Estimates from a network trained on simulations:

interface between CuPd (110) and zinc blende-structured SiC (110); ML-r2SCAN+rVV10 (remark: this method failed a lab check); work of interfacial separation per unit area 3.21 J m⁻²
interface between Ga (010) and Ta3N5 (011); ML-r2SCAN+rVV10 (remark: this method failed a lab check); work of interfacial separation per unit area 1.23 J m⁻²
interface between Cd (0001) and NiSi (210); ML-r2SCAN+rVV10 (remark: this method failed a lab check); work of interfacial separation per unit area 1.66 J m⁻²
interface between Pt (111) and Ni2Si (210); ML-r2SCAN+rVV10 (remark: this method failed a lab check); work of interfacial separation per unit area 4.15 J m⁻²
interface between Na (110) and PdCoO2 (01−12); ML-r2SCAN+rVV10 (remark: this method failed a lab check); work of interfacial separation per unit area 1.77 J m⁻²
interface between Sn (100) and Ta3N5 (110); ML-r2SCAN+rVV10 (remark: this method failed a lab check); work of interfacial separation per unit area 0.80 J m⁻²
interface between CuAu (101) and La2SiO5 (100); ML-r2SCAN+rVV10 (remark: this method failed a lab check); work of interfacial separation per unit area 0.89 J m⁻²
Ir(111) on Si2N2O(010) (sinoite structure); ML-r2SCAN+rVV10 (remark: this method failed a lab check); work of interfacial separation per unit area 2.29 J m⁻²
CuAu(101) on SrO(001) (rock salt structure); ML-r2SCAN+rVV10 (remark: this method failed a lab check); work of interfacial separation per unit area 0.89 J m⁻²
interface between Pt3Sn (111) and Nb2C (01−11); ML-r2SCAN+rVV10 (remark: this method failed a lab check); work of interfacial separation per unit area 3.76 J m⁻²
interface between Sb (0001) and SrO (001); ML-r2SCAN+rVV10 (remark: this method failed a lab check); work of interfacial separation per unit area 0.35 J m⁻²
W(110) on AlN(11−20) (wurtzite structure); ML-r2SCAN+rVV10 (remark: this method failed a lab check); work of interfacial separation per unit area 2.67 J m⁻²
interface between Ni (111) and B-terminated ZrB2 (0001); ML-r2SCAN+rVV10 (remark: this method failed a lab check); work of interfacial separation per unit area 5.27 J m⁻²
interface between V (110) and Ni2B (101); ML-r2SCAN+rVV10 (remark: this method failed a lab check); work of interfacial separation per unit area 5.33 J m⁻²
interface between Ce (111) and ZrSi2 (001); ML-r2SCAN+rVV10 (remark: this method failed a lab check); work of interfacial separation per unit area 3.02 J m⁻²
interface between Cu (001) and LiYF4 (101); ML-r2SCAN+rVV10 (remark: this method failed a lab check); work of interfacial separation per unit area 0.46 J m⁻²
interface between Hf (0001) and Mo-terminated Mo3Si (110); ML-r2SCAN+rVV10 (remark: this method failed a lab check); work of interfacial separation per unit area 4.54 J m⁻²
interface between CuPd (110) and Ta3N5 (110); ML-r2SCAN+rVV10 (remark: this method failed a lab check); work of interfacial separation per unit area 1.83 J m⁻²
interface between Ru (0001) and Ca-terminated CaTiO3 (010); ML-r2SCAN+rVV10 (remark: this method failed a lab check); work of interfacial separation per unit area 1.14 J m⁻²
interface between Hf (0001) and Mo-terminated MoC (0001); ML-r2SCAN+rVV10 (remark: this method failed a lab check); work of interfacial separation per unit area 4.64 J m⁻²
interface between La (111) and LiTaO3 (10−10); ML-r2SCAN+rVV10 (remark: this method failed a lab check); work of interfacial separation per unit area 1.76 J m⁻²
interface between Fe (110) and ZnTiO3 (0001); ML-r2SCAN+rVV10 (remark: this method failed a lab check); work of interfacial separation per unit area 1.46 J m⁻²
interface between V (110) and CaO (001); ML-r2SCAN+rVV10 (remark: this method failed a lab check); work of interfacial separation per unit area 1.25 J m⁻²
interface between Ca (111) and V-terminated V3Si (001); ML-r2SCAN+rVV10 (remark: this method failed a lab check); work of interfacial separation per unit area 2.11 J m⁻²
interface between Cd (0001) and KCl (110); ML-r2SCAN+rVV10 (remark: this method failed a lab check); work of interfacial separation per unit area 0.30 J m⁻²
interface between Ir (111) and TaSi2 (0001); ML-r2SCAN+rVV10 (remark: this method failed a lab check); work of interfacial separation per unit area 5.61 J m⁻²
interface between Nb (110) and Ti-terminated TiB2 (0001); ML-r2SCAN+rVV10 (remark: this method failed a lab check); work of interfacial separation per unit area 4.80 J m⁻²
interface between Sn (100) and Y2SiO5 (−111); ML-r2SCAN+rVV10 (remark: this method failed a lab check); work of interfacial separation per unit area 0.66 J m⁻²
interface between Sr (111) and Ta2C (0001); ML-r2SCAN+rVV10 (remark: this method failed a lab check); work of interfacial separation per unit area 2.08 J m⁻²
interface between Na (110) and Nb2O5 (111); ML-r2SCAN+rVV10 (remark: this method failed a lab check); work of interfacial separation per unit area 1.24 J m⁻²
interface between Fe (110) and YF3 (001); ML-r2SCAN+rVV10 (remark: this method failed a lab check); work of interfacial separation per unit area 0.90 J m⁻²
interface between Al (111) and C-terminated Ti3AlC (001); ML-r2SCAN+rVV10 (remark: this method failed a lab check); work of interfacial separation per unit area 2.62 J m⁻²